Values estimated by a neural network for known or invented materials (not simulated directly)

## ordered Zr0.5Ti1.5SiPbO8 [P-1]
ML-r2SCAN results
density: 5.78 g/cm³

## Ba3Sr3RhN2 [R-3]
ML-r2SCAN+rVV10 results
highest plasma frequency: 1.73 eV